formula & space group & functional & estimated bandgap energy [eV] \\
\hline
SrMgNi4 & F-43m & ML-DFT (r2SCAN) & 0.00 \\
rhombohedral InTa4Se8 & R3m, no. 160 & ML-DFT (r2SCAN) & 0.00 \\
hexagonal Zr4InC2P & P-6m2, no. 187 & ML-DFT (r2SCAN) & 0.00 \\
cubic Hf15Ti6Mn3Si4Ni2 & Pn-3m, no. 224 & ML-DFT (r2SCAN) & 0.00 \\
tetragonal LaY7V8O32 & I-4, no. 82 & ML-DFT (r2SCAN) & 3.24 \\
tetragonal Ce4SnSb2 & I-42d, no. 122 & ML-r2SCAN+rVV10 & 0.00 \\
La2NbV3As4 & P-4m2 & ML-DFT (r2SCAN) & 0.00 \\
tetragonal CsIn3Bi & I4mm, no. 107 & ML-r2SCAN+rVV10 & 0.00 \\